Within ML-r2SCAN+rVV10, the (010) facet of Ti5Se [Cmcm, orthorhombic] is found to have a surface energy of 1.6 J/m2.
The (20-25) facet of SnTl2TeBr6 [R3, rhombohedral] was studied in ML-r2SCAN+rVV10, where its surface energy equals 0.2 J/m2.